Estimated by a model fitted to DFT

- elemental silicon-I, interstitial Ni next to interstitial vanadium: ML-HSE06 binding energy (positive if they attract) (between neutral defects) 0.42 eV
- bixbyite In2O3, complex of Sc occupying one In site and substitutional Fe on the In site at nearest-neighbour separation: estimated HSE06 binding energy with the Fermi level at the host's own trapped hole's level -0.07 eV